These calculated values have been blurred a little, so none is exact.

Density functional theory with approximate r2SCAN+rVV10 with HSE06 band edges puts the VBO (HfS2 relative to PbBi2Te4) for a PbBi2Te4/HfS2 van der Waals heterostructure (remark: this method failed a lab check: barrier for holes) at about -1.0 eV.
The approximate r2SCAN+rVV10 with HSE06 band edges result for the VBO (BiITe relative to HfS3) of a HfS3/BiITe van der Waals heterostructure (remark: this method failed a lab check: barrier for holes) is 0.51 eV.
The VBO (GaSe relative to PtSeS) obtained with approximate r2SCAN+rVV10 with HSE06 band edges for PtSeS on GaSe (remark: this method failed a lab check: barrier for holes) is about 0.5 eV.
What does approximate r2SCAN+rVV10 with HSE06 band edges give for the VBO (SnSb2Te4 relative to arsenene) of an arsenene/SnSb2Te4 van der Waals heterostructure (remark: this method failed a lab check: barrier for holes)? 0.61 eV.
In approximate r2SCAN+rVV10 with HSE06 band edges, the VBO (WSeTe relative to BiClTe) associated with a BiClTe/WSeTe van der Waals heterostructure (remark: this method failed a lab check: barrier for holes) is about 0.79 eV.
System: InOCl on SiH (remark: this method failed a lab check: barrier for holes); functional: approximate r2SCAN+rVV10 with HSE06 band edges; VBO (SiH relative to InOCl): about 3.17 eV.
The value we adopt for the approximate r2SCAN+rVV10 with HSE06 band edges VBO (MoSeS relative to Mo0.25W0.75Te2) of a W0.75Mo0.25Te2/MoSeS van der Waals heterostructure (remark: this method failed a lab check: barrier for holes) is -1.30 eV.
The approximate r2SCAN+rVV10 with HSE06 band edges VBO (WTeS relative to Mo0.75W0.25Te2) for a W0.25Mo0.75Te2/WTeS van der Waals heterostructure (remark: this method failed a lab check: barrier for holes) is -0.8 eV.
The approximate r2SCAN+rVV10 with HSE06 band edges result for the VBO (WTeS relative to BN) of a BN/WTeS van der Waals heterostructure (remark: this method failed a lab check: barrier for holes) is 0.36 eV.
Density functional theory with approximate r2SCAN+rVV10 with HSE06 band edges puts the VBO (ZrSeS relative to BiOCl) for a BiOCl/ZrSeS van der Waals heterostructure (remark: this method failed a lab check: barrier for holes) at 1.91 eV.
Checked the approximate r2SCAN+rVV10 with HSE06 band edges VBO (HfSeS relative to ZrSe2) for a ZrSe2/HfSeS van der Waals heterostructure (remark: this method failed a lab check: barrier for holes) and got about -0.23 eV.
